At the ML-r2SCAN level, GeTeAuS (P-3, trigonal) (at 300 kelvin) shows an isotopically pure lattice thermal conductivity of 0.72 W/(m K).